Approximate values from a learned model (not calculations)

ML-hybrid DFT (HSE06) run on Cd8Te7Se (space group F-43m), Li on Cd's site (remark: further charges may be stable) finished: transition level above valence band (0/-1) = 0.05 eV